ML-r²SCAN predicts that diiridium trioxide (Ir2O3) (Pbcn, orthorhombic) has a static εr of 14.8.
ML-r2SCAN and r2SCAN+rVV10 predicts that Zr3TiFe2Ni2Sb4 (P-1) has a static εr of 30.9.
ML-r2SCAN+rVV10 gives Fm-3m Co2FeSi(100)/Fm-3m CdF2(111), lattice match 2 (remark: this method failed a lab check) an ideal work of separation of 1.34 J/m².
ML-r²SCAN gives an AcAlO3(01-12) slab (R-3c, rhombohedral) a valence band maximum below the vacuum level of 4.81 eV.
ML-r²SCAN gives a single Ga ↔ Ni site swap in Ni3Ga4 (Ia-3d, cubic) (charge: 0) a formation energy of a close antisite pair of 1.86 eV.
ML-r²SCAN gives YCr3O3 (P-3m1, trigonal) a ΔEf of -2.03 eV atom⁻¹.
ML-r²SCAN predicts that Mg2OTe (Pmmn, orthorhombic) (remark: without LO-TO splitting) has a top zone-centre optical mode of 524 cm-1.
ML-r2SCAN+rVV10 gives single-layer WS2/IrTe2 an unrelaxed W_sep of 0.30 J/m².
ML-HSE06 on a learned potential's paths predicts that manganese vacancy (V_Mn) diffusion in MgMn10HgSe12 (P-1, triclinic) (ion charge: 2, path: the easiest) has an activation energy for migration of 0.81 eV.
an ML model of a learned potential predicts that a-Si19.8Ti17.6O38.2N24.4 has a mass density of 3.40 g/cc.
an ML model of the study of adsorption in HSE06+D4 (starting from r2SCAN's structures) gives a Sr3Ga2O6(11-23) slab (R-3c, rhombohedral) a HSE06-D4 Ead of H of -0.59 eV.
ML-r²SCAN gives TeRh5Al4 (P4/mmm, tetragonal) a bulk modulus of 154 GPa.